Estimated by a model fitted to DFT

Q: What does surrogate r²SCAN+rVV10 give for fluorite-type DyH2(110) with a B2 HoHg(111) overlayer?
A: The W_sep is 1.69 J m⁻².

Q: What does surrogate r²SCAN+rVV10 give for orthorhombic SnS(100) with a cubic ZnS(111)A overlayer?
A: The W_sep is 0.32 J m⁻².

Task: estimate the surrogate r²SCAN+rVV10 result for cubic YIr2(111) with a tetragonal CoSn2(100) overlayer.
Answer: W_sep 2.97 J m⁻²

Q: What does surrogate r²SCAN+rVV10 give for hexagonal YB2(10-11) with a rutile-type IrO2(110) overlayer?
A: The W_sep is 3.75 J m⁻².

Q: What does surrogate r²SCAN+rVV10 give for cubic ScAuSn(110) with a rhombohedral BiAlO3(11-20) overlayer?
A: The W_sep is 2.22 J m⁻².

Q: What does surrogate r²SCAN+rVV10 give for orthorhombic BiTi8O7(010) with a cubic NbN(100) overlayer?
A: The W_sep is 2.05 J m⁻².

Q: What does surrogate r²SCAN+rVV10 give for bct In(001) with a cubic Laves phase YRh2(111) overlayer?
A: The W_sep is 2.87 J m⁻².

Task: estimate the surrogate r²SCAN+rVV10 result for orthorhombic Pt2Ge3(100) with a hexagonal NbSe2(0001) overlayer.
Answer: W_sep 1.66 J m⁻²

Task: estimate the surrogate r²SCAN+rVV10 result for rhombohedral Sb(0001) with a C49 HfGe2(010) overlayer.
Answer: W_sep 1.11 J m⁻²

Q: What does surrogate r²SCAN+rVV10 give for trigonal GeO2(10-10) with a rhombohedral RbTbS2(10-14) overlayer?
A: The W_sep is 1.32 J m⁻².

Task: estimate the surrogate r²SCAN+rVV10 result for face-centered cubic Pd(100) with a L12 VRh3(110) overlayer.
Answer: W_sep 4.91 J m⁻²

Task: estimate the surrogate r²SCAN+rVV10 result for R-3m RbDyS2(10-11) on R-3m NaHoS2(10-14).
Answer: W_sep 0.4 J m⁻²

Task: estimate the surrogate r²SCAN+rVV10 result for α-V3S(110) with a cubic Mo3Ge(100) overlayer.
Answer: W_sep 3.69 J m⁻²

Q: What does surrogate r²SCAN+rVV10 give for cubic LaN(100) with a trigonal HfSe2(0001) overlayer?
A: The W_sep is 0.74 J m⁻².

Q: What does surrogate r²SCAN+rVV10 give for NaCl-type LaBi(100) with a trigonal ZrTe2(0001) overlayer?
A: The W_sep is 0.62 J m⁻².

Q: What does surrogate r²SCAN+rVV10 give for B2 PrHg(110) with a L12 Ni3Si(110) overlayer?
A: The W_sep is 3.24 J m⁻².